{"formula": "trigonal BaSrSF₂(101̄1)", "sg": "P3m1", "case": "from the bulk band edges", "xc": "ML-r2SCAN meta-GGA", "VBM depth below vacuum [eV]": 4.76}